AlGe$_{3}$N$_{5}$(010) (space group Pna2$_{1}$, orthorhombic)
functional: ML-DFT-r2SCAN
VBM depth below vacuum: 5.95 eV

ZrVBi$_{2}$Mo$_{2}$S$_{3}$(110) (space group C2, monoclinic)
functional: ML-DFT-r2SCAN
E$_{vac}$ − E$_{F}$: 4.18 eV

Pt(001)/TaN-terminated Ta$_{2}$N(11$\bar{2}$1) (ε-Fe2N type) stack
functional: ML-r2SCAN+rVV10
remark: this method failed a lab check
ideal work of separation: 5.19 J m-2

non-crystalline Se$_{43}$Sb$_{33}$In$_{24}$
functional: ML-r2SCAN+rVV10
remark: a learned potential made the glass
density: 5.73 g cm⁻³

In2SiTe (space group I-42d)
functional: ML-r2SCAN+rVV10
shear modulus G: 22.2 GPa

Rb$_{2}$CaCdF$_{6}$ (space group Cmmm, orthorhombic)
functional: ML-DFT-r2SCAN
remark: without LO-TO splitting
highest Γ-point phonon frequency: 488 1/cm

amorphous Sb4Se66S30
functional: ML-r2SCAN+rVV10
remark: a learned potential made the glass
energy of formation: 0.10 eV per atom

Be$_{2}$Fe$_{2}$O$_{5}$ (space group Ima2, orthorhombic)
functional: ML-r2SCAN+U
remark: without LO-TO splitting
highest Γ-point phonon frequency: 901 1/cm